Machine-learning estimates, not calculations

formula  symmetry  case  theory  result
wurtzite GaN  -  W–F defect pair (W_{Ga}–F_{N})  surrogate HSE06  binding energy (positive if they attract) (Fermi level at the valence band's top) -2.74 eV
Ge-I  -  Cl–As defect pair (Cl_{Ge}–As_{Ge})  ML-predicted HSE06  binding energy (positive if they attract) (As_Ge(+1) + Cl_Ge(0) → As_Ge–Cl_Ge(+1)) 1.07 eV
diamond cubic Si  Fd-3m  Sn–Pd defect pair (Sn_{Si}–Pd_{Si})  estimated HSE06  binding energy (positive if they attract) (Pd_Si(+1) + Sn_Si(0) → Pd_Si–Sn_Si(+1)) 0.24 eV
monoclinic HfO2  -  Ti–As defect pair (Ti_{Hf}–As_{O})  estimated HSE06  binding energy (positive if they attract) (Fermi level at mid-gap) 0.8 eV
ordered Hf0.5Zr0.5O2  Pc  S–Ca defect pair (S_{O}–Ca_{Hf}), ordered arrangement of the alloy atoms  ML-estimated HSE06  binding energy (positive if they attract) (Ca_Hf(0) + S_O(+4) → Ca_Hf–S_O(+4)) 2.89 eV
4H-SiC  P63mc  Au on C's site next to interstitial C  ML-estimated HSE06  binding energy (positive if they attract) (Fermi level at the conduction band's bottom) 0.72 eV
rhombohedral AlLaO3  R-3c  Si–Sc defect pair (Si_{La}–Sc_{La})  surrogate HSE06  binding energy (positive if they attract) (Sc_La(+1) + Si_La(+2) → Sc_La–Si_La(+3)) 0.1 eV
ZrSiO4  I41/amd  Lu–Cl defect pair (Lu_{Zr}–Cl_{O})  surrogate HSE06  binding energy (positive if they attract) (between neutral defects) 6.11 eV
cubic diamond (C)  -  Cl–N defect pair (Cl_{i}–N_{C})  ML-HSE06  binding energy (positive if they attract) (N_C(+1) + Cl_i(0) → N_C–Cl_i(+1)) 2.02 eV
tetragonal TiSrO3  -  Re–Al defect pair (Re_{Ti}–Al_{Ti})  estimated HSE06  binding energy (positive if they attract) (Al_Ti(-1) + Re_Ti(0) → Al_Ti–Re_Ti(-1)) -0.02 eV
corundum (Al2O3)  -  Ti–Lu defect pair (Ti_{Al}–Lu_{Al})  estimated HSE06  binding energy (positive if they attract) (Lu_Al(0) + Ti_Al(0) → Lu_Al–Ti_Al(0)) 0.1 eV
wurtzite AlN  P63mc  Al on N's site next to Li on Al's site  ML-estimated HSE06  binding energy (positive if they attract) (Fermi level at the conduction band's bottom) -1.28 eV
β-Ga2O3  C2/m  Cl–F defect pair (Cl_{i}–F_{O})  estimated HSE06  binding energy (positive if they attract) (between neutral defects) 1.82 eV
α-quartz SiO2  P3221  Hf–Be defect pair (Hf_{Si}–Be_{Si})  ML-HSE06  binding energy (positive if they attract) (between neutral defects) 1.21 eV
bixbyite In2O3  -  Ni–H defect pair (Ni_{i}–H_{i})  ML-HSE06  binding energy (positive if they attract) (between neutral defects) 0.27 eV
monoclinic ZrO2  -  N–H defect pair (N_{i}–H_{i})  ML-HSE06  binding energy (positive if they attract) (H_i(+1) + N_i(+3) → H_i–N_i(+4)) -0.13 eV
ZnGaInO4  P2/m  vacancy–Ga defect pair (V_{Ga}–Ga_{O}), ordered arrangement of the alloy atoms  ML-HSE06  binding energy (positive if they attract) (Fermi level at the valence band's top) 5.2 eV
zinc-blende AlAs  F-43m  C on As's site next to Ca on Al's site  estimated HSE06  binding energy (positive if they attract) (between neutral defects) 0.76 eV
β-Si3N4  P63/m  Ti–Sn defect pair (Ti_{Si}–Sn_{Si})  surrogate HSE06  binding energy (positive if they attract) (Sn_Si(0) + Ti_Si(-1) → Sn_Si–Ti_Si(-1)) 0.01 eV
2H-WSe2  P63/mmc  In on W's site next to Mg on W's site  ML-estimated HSE06  binding energy (positive if they attract) (between neutral defects) 0.82 eV
anatase TiO2  I41/amd  interstitial N next to interstitial Ni  surrogate HSE06  binding energy (positive if they attract) (Fermi level at mid-gap) -0.28 eV
CuAu-I ordered In0.5Ga0.5As  -  Na–C defect pair (Na_{i}–C_{As}), ordered arrangement of the alloy atoms  ML-HSE06  binding energy (positive if they attract) (between neutral defects) 0.92 eV
zinc-blende GaAs  F-43m  In–C defect pair (In_{Ga}–C_{As})  ML-HSE06  binding energy (positive if they attract) (between neutral defects) 0.07 eV
cubic InP  F-43m  Cr–B defect pair (Cr_{i}–B_{In})  ML-predicted HSE06  binding energy (positive if they attract) (B_In(0) + Cr_i(+1) → B_In–Cr_i(+1)) 0.3 eV